Machine-learning estimates for possibly hypothetical materials:

glassy La0.53Zr0.47O1.735
functional: ML-r2SCAN+rVV10
remark: a learned potential made the glass
density: 5.9 g/cm³

iron in Im-3m, dilute In impurity
functional: ML-r²SCAN
heat of solution from its element: 1.2 eV

palladium in Fm-3m, dilute S impurity
functional: ML-r²SCAN
heat of solution from its element: 0.3 eV

YRuO4 in P-1
functional: ML-r2SCAN+U and HSE06
static dielectric constant: 24

sodium antimonate in R-3
functional: ML-r²SCAN
electronic permittivity: 3.1

RhSn2 contact to CdS(0001)
functional: ML-r2SCAN with HSE06 band edges
remark: this method failed a lab check
electron barrier: 0.2 eV

Ga3Pb5Sn2 in Fm-3m, (100) surface
functional: ML-r²SCAN
work function: 4.0 eV

Gd2O4Ra in Pnma
functional: ML-r²SCAN
electronic permittivity by r2SCAN: 4.2

ZnTe in P63mc, As on Te's site
functional: ML-HSE06
remark: further charges may be stable
transition level above valence band (0/-1): 0.1 eV

P42/mnm TiO2(110) on C2/c Lu2SiO5(20-1)
functional: ML-r2SCAN+rVV10
remark: this method failed a lab check
work of separation: 1.2 J/m²

La2PSTe4 in C2/m
functional: ML-r2SCAN+rVV10
remark: without LO-TO splitting
highest zone-center phonon frequency: 344 cm⁻¹

glassy Ge44S51Te5
functional: ML-r²SCAN
remark: a learned potential made the glass
static dielectric constant: 15